Estimates for ideal, clean interfaces

estimated r²SCAN+rVV10 run on tetragonal Y2BiO2 (001) grown on tetragonal Cu2S (100) (remark: this method failed a lab check: work of separation) finished: work of separation = 2.7 J/m²
estimated r²SCAN+rVV10 run on Cr (110) bonded to rutile-structured GeO2 (101) (remark: this method failed a lab check: a work of adhesion's change between two substrates) finished: work of separation = 3.5 J/m²
estimated r²SCAN+rVV10 run on trigonal MgI2 (0001) grown on cubic CsF (100) finished: work of separation = 0.2 J/m²
estimated r²SCAN+rVV10 run on P6/mmm LaZn5(0001) on P-3m1 HfS2(0001) (remark: this method failed a lab check: work of separation) finished: work of separation = 0.8 J/m²
estimated r²SCAN+rVV10 run on hexagonal TaS2 (0001) grown on cubic Rb2PtCl6 (111) (remark: this method failed a lab check: work of separation) finished: work of separation = 0.3 J/m²
estimated r²SCAN+rVV10 run on tetragonal TaMoN (001) grown on trigonal MgCl2 (0001) (remark: this method failed a lab check: work of separation) finished: work of separation = 0.4 J/m²
estimated r²SCAN+rVV10 run on cubic LiI (100) grown on tetragonal LaCuOS (102) finished: work of separation = 0.5 J/m²
estimated r²SCAN+rVV10 run on tetragonal Hf3Si2 (100) grown on tetragonal Ta2Si (101) finished: work of separation = 3.8 J/m²
estimated r²SCAN+rVV10 run on cubic OsSi (100) grown on trigonal CdAs2O6 (10-10) finished: work of separation = 3.2 J/m²
estimated r²SCAN+rVV10 run on hexagonal ScTe (10-10) grown on orthorhombic YGe (001) finished: work of separation = 0.7 J/m²
estimated r²SCAN+rVV10 run on tetragonal ZrAl3 (101) grown on cubic SrF2 (110) (remark: this method failed a lab check: work of separation) finished: work of separation = 0.6 J/m²
estimated r²SCAN+rVV10 run on rhombohedral PtCoO2 (0001) grown on hexagonal KSnAs (10-10) (remark: this method failed a lab check: work of separation) finished: work of separation = 2.7 J/m²
estimated r²SCAN+rVV10 run on hexagonal Be (0001) grown on rhombohedral NaInS2 (10-11) (remark: this method failed a lab check: work of separation) finished: work of separation = 0.5 J/m²
estimated r²SCAN+rVV10 run on hexagonal Zr (10-10) grown on orthorhombic Cu2ZnSiS4 (110) (remark: this method failed a lab check: work of separation) finished: work of separation = 2.3 J/m²
estimated r²SCAN+rVV10 run on cubic ScB12 (100) grown on orthorhombic RuB2 (110) finished: work of separation = 3.3 J/m²
estimated r²SCAN+rVV10 run on Cmcm ZrSi(001) on Pmc21 AlGaN2(100) [wurtzite (11-20)] (remark: this method failed a lab check: work of separation) finished: work of separation = 2.1 J/m²
estimated r²SCAN+rVV10 run on Fd-3m Bi2Ir2O7(110) on I4/mmm Na3PaF8(110) (remark: this method failed a lab check: work of separation) finished: work of separation = 0.6 J/m²
estimated r²SCAN+rVV10 run on cubic BeS (111)B grown on cubic ZnGa2O4 (111) finished: work of separation = 3.2 J/m²
estimated r²SCAN+rVV10 run on hexagonal YGa2 (11-20) grown on TiSi2 (001) (Fddd) finished: work of separation = 2.6 J/m²
estimated r²SCAN+rVV10 run on cubic BaNbO3 (100) grown on hexagonal Si3N4 (10-10) (remark: this method failed a lab check: work of separation) finished: work of separation = 2.3 J/m²
estimated r²SCAN+rVV10 run on tetragonal TaO2 (100) grown on cubic K (110) finished: work of separation = 1.1 J/m²
estimated r²SCAN+rVV10 run on Cmcm Ta3N5(001) on I4/mcm Ba3SiO5(110) finished: work of separation = 2.2 J/m²
estimated r²SCAN+rVV10 run on orthorhombic ZrSi2 (001) grown on tetragonal MnIr (112) finished: work of separation = 3.6 J/m²
estimated r²SCAN+rVV10 run on R-3m NaInSe2(10-14) on P-421m BaTe3(001) finished: work of separation = 0.3 J/m²